Estimates for ideal, clean interfaces

| formula | theory | remark | ideal work of separation [J m⁻²] |
|---|---|---|---|
| Au (111) (Fm-3m)/Ti (0001) (P63/mmc) stack | estimated r2SCAN+rVV10 | - | 4.54 |
| AgCu2PS4 (110) (Pmn21)/SrCO3 (001) (Pnma) stack | estimated r2SCAN+rVV10 | - | 0.43 |
| La2Si2O7 (011) (P21/c)/NaMgF3 (010) (Pnma) stack | estimated r2SCAN+rVV10 | - | 1.01 |
| TcP3 (100) (Pnma)/BaI2 (100) (Pnma) stack | estimated r2SCAN+rVV10 | - | 0.58 |
| CoSi (110) (P213)/TaNi2 (112) (I4/mmm) stack | estimated r2SCAN+rVV10 | - | 4.39 |
| Pt2Ge (11-21) (P-62m)/TaP (101) (I41md) stack | estimated r2SCAN+rVV10 | - | 3.19 |
| YScO3 (100) (Pnma)/TiO2 (112) (I41/amd) stack | estimated r2SCAN+rVV10 | - | 1.77 |
| InTe (110) (Fm-3m)/Rh2O3 (100) (Pbcn) stack | estimated r2SCAN+rVV10 | this method failed a lab check: work of separation | 1.5 |
| Rh2P (111) (Fm-3m)/WC (10-10) (P-6m2) stack | estimated r2SCAN+rVV10 | - | 3.66 |
| TiSi (001) (Pnma)/CaZnF4 (112) (I41/a) stack | estimated r2SCAN+rVV10 | this method failed a lab check: work of separation | 1.39 |
| K2SiF6 (110) (Fm-3m)/MoS2 (0001) (R3m) stack | estimated r2SCAN+rVV10 | - | 0.21 |
| Nb (110) (Im-3m)/Hf2Si (101) (I4/mcm) stack | estimated r2SCAN+rVV10 | - | 3.77 |
| Cu3Al (021) (Pmmn)/AcOBr (001) (P4/nmm) stack | estimated r2SCAN+rVV10 | this method failed a lab check: work of separation | 0.31 |
| MoS2 (0001) (R3m)/CaIr2P2 (0001) (P3221) stack | estimated r2SCAN+rVV10 | - | 0.77 |
| LaSe (100) (Fm-3m)/CdSe (100) (F-43m) stack | estimated r2SCAN+rVV10 | this method failed a lab check: work of separation | 1.14 |
| Fm-3m NaI(100) on Fm-3m NaBr(100) | estimated r2SCAN+rVV10 | - | 0.17 |
| Fm-3m LaMg3(111) on Pm-3m TiRe(111) | estimated r2SCAN+rVV10 | - | 3.34 |
| Mg (0001) (P63/mmc)/LaMg (111) (Pm-3m) stack | estimated r2SCAN+rVV10 | - | 1.39 |
| AlTi4N3 (0001) (P63/mmc)/TiN (100) (Fm-3m) stack | estimated r2SCAN+rVV10 | - | 3.15 |
| CuGaTe2 (110) (I-42d)/KYS2 (10-14) (R-3m) stack | estimated r2SCAN+rVV10 | - | 0.46 |
| As (0001) (R-3m)/BiO2 (111) (C2/c) stack | estimated r2SCAN+rVV10 | this method failed a lab check: work of separation | 1.56 |
| Cu2CdSnTe4 (103) (I-42m)/ZrS2 (0001) (P-3m1) stack | estimated r2SCAN+rVV10 | - | 0.24 |
| Cu2GeTe3 (010) (Imm2)/Y2BiO2 (103) (I4/mmm) stack | estimated r2SCAN+rVV10 | - | 0.69 |
| TaSi2 (0001) (P6422)/MgAg (110) (Pm-3m) stack | estimated r2SCAN+rVV10 | - | 2.39 |
| Ru (10-11) (P63/mmc)/Ca2Ge (100) (Pnma) stack | estimated r2SCAN+rVV10 | this method failed a lab check: work of separation | 1.93 |
| LiRhO2 (0001) (R-3m)/PrAlO3 (0001) (R-3c) stack | estimated r2SCAN+rVV10 | - | 1.35 |
| CdSe (100) (F-43m)/KPrS2 (10-14) (R-3m) stack | estimated r2SCAN+rVV10 | - | 0.64 |
| Pd2Si (10-10) (P-62m)/CoPt (101) (P4/mmm) stack | estimated r2SCAN+rVV10 | - | 3.48 |
| YPt2 (110) (Fd-3m)/PdCu3 (110) (Pm-3m) stack | estimated r2SCAN+rVV10 | - | 3.91 |
| Cmcm CaAg(010) on Fm-3m Rh2P(111) | estimated r2SCAN+rVV10 | - | 2.1 |
| Sc2C (01-11) (P-3m1)/RbHoS2 (10-11) (R-3m) stack | estimated r2SCAN+rVV10 | this method failed a lab check: work of separation | 1.21 |
| R-3c ZnCO3(10-14) on Pnma GeSe(100) | estimated r2SCAN+rVV10 | - | 0.37 |